Values estimated by a neural network for known or invented materials (not first-principles results).

When trigonal yttrium aluminum carbide YAl$_{3}$C$_{3}$ (space group P-3m1) is calculated with ML-DFT-r2SCAN, the m*$_{DOS}$ (electrons) is 1.19 m₀.
We ran ML-r²SCAN shifted to the HSE06 gap on rhombohedral lead zinc sulfide PbZnS$_{2}$ (space group R-3m) and found that its direct-transition absorption coefficient α(589 nm) is 0.4 per μm.
When Ba5Si2As6 (space group Pbam) is calculated with ML-r²SCAN+rVV10 shifted to the HSE06 gap, the ideal solar conversion efficiency of a 0.5 micron thick PV cell without phonon-assisted absorption is 14.6 %.
We ran ML-r²SCAN+SOC on GdCu3BiAuO6 (space group C2/c) and found that its valence-band spin-splitting coefficient α is 0.0000 eV Å.
When monoclinic intermetallic Ca$_{4}$PdGa (space group C2/c) is calculated with ML-DFT-r2SCAN, the daylight transmittance of a 10 nm film is 45.0 %.
When Li2BS3 (space group Cc) (at 300 K) is calculated with ML-DFT-r2SCAN, the median speed of heat-carrying phonons is 2.88 km s⁻¹.
When orthorhombic Ag$_{3}$NbS$_{2}$Se$_{2}$ (space group Cmm2) is calculated with ML-r²SCAN+rVV10 and r²SCAN, the wavenumber of the highest-lying longitudinal polar phonon is 384 cm^-1.
We ran ML-DFT-r2SCAN on tetragonal intermetallic Zr$_{2}$GaAg$_{5}$ (space group I4/mmm) and found that its absorptive part of the interband relative permittivity at 5 eV is 7.36.
When triclinic BaSc$_{2}$Al$_{2}$Sb$_{3}$Te$_{10}$Pd$_{3}$ (space group P-1) is calculated with ML-r²SCAN+rVV10, the maximum Drude plasma frequency is 2.11 eV.
When La3IrAl3Sn2 (space group P-62m) is calculated with ML-DFT-r2SCAN, the product of resistivity and electron mean free path along the least favourable axis is 40.9 ×10⁻¹⁶ Ω m².
We ran ML-r²SCAN+rVV10 on cubic strontium indium cobalt silicide Sr$_{6}$In$_{8}$Co$_{3}$Si$_{3}$ (space group Pm-3m) and found that its max. atomic moment is 1.22 μB.
When hexagonal cesium barium phosphide CsBaP (space group P-62m) is calculated with ML-r²SCAN+rVV10 shifted to the HSE06 gap, the optical birefringence at 589 nm is 0.247.
When trigonal yttrium tungsten silicide Y$_{2}$WSi$_{3}$ (space group P3m1) is calculated with ML-DFT-r2SCAN, the density of states at the Fermi energy including spin-orbit interaction is 0.372 per eV per atom.
We ran ML-r²SCAN+rVV10 on an As$_{2}$Te$_{3}$ (001) [C2/m]/BiTaO$_{4}$ (010) [Pnna] junction and found that its d$_{min}$ (film–substrate) is 2.32 angstrom.
When orthorhombic NaSmSiO$_{4}$ (space group Pnma) is calculated with ML-DFT-r2SCAN, the phonon free energy F$_{ph}$(1000 K) is -206 meV atom⁻¹.
When CuDyW2O8 (space group Pna21) is calculated with ML-r²SCAN shifted to the HSE06 gap, the ideal solar conversion efficiency of a 0.5 micron thick PV cell without phonon-assisted absorption is 15.2 %.
When Sr3Ni10CS9O40 (space group Imma) is calculated with ML-r²SCAN+U, the predicted change in the smallest direct energy gap per unit volumetric strain is -0.20 eV.
When HfZrAgAl (space group P4mm) is calculated with ML-DFT-r2SCAN, the absorptive part of the interband relative permittivity at 1 eV is 41.0.
When Ba4Sr4Ca3Zn2Cu (space group Cm) is calculated with ML-DFT-r2SCAN, the atomic volume is 45.4 A^3/atom.
When Pd3AuS6 (space group R3) is calculated with ML-r²SCAN+rVV10, the spectral reflectance R(λ) at 450 nm is 52.2 %.
We ran ML-DFT-r2SCAN on orthorhombic intermetallic Hf$_{3}$ZrTa$_{4}$W$_{16}$ (space group Pbam) and found that its spectral reflectance R(λ) at 450 nm is 51.9 %.
We ran ML-r²SCAN shifted to the HSE06 gap on ZnBi2ZrO6 (space group R3) and found that its Abbe coefficient is 21.6.
When cubic intermetallic HfMnCsRh (space group F-43m) is calculated with ML-DFT-r2SCAN, the transverse speed of sound is 1.53 km s⁻¹.
We ran ML-DFT-r2SCAN on monoclinic LaSc$_{2}$Mn$_{2}$Al$_{10}$Fe$_{10}$ (space group C2/m) and found that its energy advantage of parallel spin alignment over the best alternative arrangement is -4 meV per magnetic atom.
When SrLa2Ir3 (space group P-3m1) is calculated with ML-r²SCAN+rVV10, the absorptive part of the interband relative permittivity at 1.5 eV is 25.3.
We ran ML-DFT-r2SCAN on a-Co–Hf–Zr–B (67 at.% Co, 8 at.% Hf, 7 at.% Zr and 18 at.% B) (remark: a learned potential made the glass) and found that its average bond length is 2.516 angstrom.
When Ba2MgP6N12 (space group R-3) is calculated with ML-r²SCAN shifted to the HSE06 gap, the Abbe coefficient is 45.7.
We ran ML-DFT-r2SCAN on GaSiNi2Ag4 (space group P4mm) and found that its N(E$_{F}$) is 0.367 per eV per atom.
When orthorhombic SrLa$_{4}$TiAlN$_{7}$ (space group Pmmm) is calculated with ML-r²SCAN shifted to the HSE06 gap, the ideal solar conversion efficiency of a 0.5 micron thick PV cell without phonon-assisted absorption is 18.9 %.
When the (101) surface of GdSn (space group P4/mmm) is calculated with ML-DFT-r2SCAN, the mean tensile surface stress (τ$_{11}$ + τ$_{22}$)/2 is 1.28 N/m.
When tetragonal intermetallic CaHfRu (space group P4/nmm) is calculated with ML-DFT-r2SCAN, the crystal density is 7.53 g/cm^3.
When HfPt3 on AlN(10-10) is calculated with ML-r²SCAN with HSE06 band edges (remark: this method failed a lab check), the φ$_{Bp}$ is 2.74 eV.